Compound	Space group	Theory	Energy of the lowest plasmon mode [eV]
Al2IrMnYb	I4/mmm	ML-r2SCAN	16
La5Gd3ScPd2	C2/m	ML-r2SCAN	11
Rh2SbSr2	C2/c	ML-r2SCAN	11
MnP3Zr3	Cmcm	ML-r2SCAN	19
Co2ScSnTi	I-4m2	ML-r2SCAN	16
Cu9Ni2S12Sb3Te4	I-42m	ML-r2SCAN	18
Sc6GaAs2S3	C2/m	ML-r2SCAN	18
Cu2Sr2Zn	P4/mbm	ML-r2SCAN	9
Ga4GeS3	I4/mmm	ML-r²SCAN+rVV10	18
GePtSm	Pnma	ML-r2SCAN	15
C2Mo2Ta	Cmcm	ML-r2SCAN	23
Ga5Y6	Immm	ML-r2SCAN	13
AlAuV2	I4/mmm	ML-r2SCAN	16
As3FeLa2Rh4	P-4m2	ML-r2SCAN	15
CaScAuSn	F-43m	ML-r2SCAN	12
Al18Ga2HfRh	I4/mmm	ML-r2SCAN	16
ZrS	P63/mmc	ML-r2SCAN	20
InPt2Tb	Fm-3m	ML-r2SCAN	13
NbMo3In2C2	P3m1	ML-r2SCAN	18
Ac3Al11Ba2Zn3	Cmmm	ML-r2SCAN	12
Mg2IrPdGa4	Fmm2	ML-r2SCAN	15
Ba3AlCu9Pd3	Immm	ML-r2SCAN	9
NiRh2Te4	C2/m	ML-r2SCAN	19
AuPd4Pt3	Pmm2	ML-r2SCAN	24